Predictions of a model fitted to DFT for materials that may not exist

When GaMo3N5 (Pna21, no. 33) is calculated with ML-r2SCAN, the average linear thermal expansion coefficient at 300 K is 5 ppm/°C.

When La5TiCoAg2Rh (I-4m2, no. 119) is calculated with ML-r²SCAN, quasi-harmonic to first order, the r2SCAN-calculated average linear thermal expansivity at T = 300 K is 11 ppm/°C.

When Hf3Mn7Si2O20 (P2/m) is calculated with ML-r²SCAN, quasi-harmonic to first order, the r2SCAN-calculated average linear thermal expansivity at T = 300 K is 5 ppm/°C.

When Sc2Co6B (I4/mmm) is calculated with ML-r²SCAN, quasi-harmonic to first order, the r2SCAN-calculated average linear thermal expansivity at T = 300 K is 11 ppm/°C.

We ran ML-r²SCAN, quasi-harmonic to first order on Er3NiAl3Ge2 (P-62m, no. 189) and found that its r2SCAN-calculated average linear thermal expansivity at T = 300 K is 12 ppm/°C.

When MgRu2As2 (I4/mmm, no. 139) is calculated with ML-r2SCAN, the average linear thermal expansion coefficient at 300 K is 11 ppm/°C.

We ran ML-r²SCAN, quasi-harmonic to first order on Ca4Mg8TiFe3Cu4 (I-4m2) and found that its r2SCAN-calculated average linear thermal expansivity at T = 300 K is 16 ppm/°C.

When TmAu4 (I-4m2, no. 119) is calculated with ML-r²SCAN, quasi-harmonic to first order, the r2SCAN-calculated average linear thermal expansivity at T = 300 K is 16 ppm/°C.

We ran ML-r2SCAN on CoNi (P-3m1, no. 164) and found that its average linear thermal expansion coefficient at 300 K is 12 ppm/°C.

We ran ML-r²SCAN+rVV10, quasi-harmonic to first order on Sr2HgSeS2 (Cmc21, no. 36) and found that its r2SCAN-calculated average linear thermal expansivity at T = 300 K is 12 ppm/°C.

When HfTiO4 (I41md) is calculated with ML-r²SCAN, quasi-harmonic to first order, the r2SCAN-calculated average linear thermal expansivity at T = 300 K is 6 ppm/°C.

We ran ML-r²SCAN, quasi-harmonic to first order on Sr2MnO4 (I4/mmm, no. 139) and found that its r2SCAN-calculated average linear thermal expansivity at T = 300 K is 10 ppm/°C.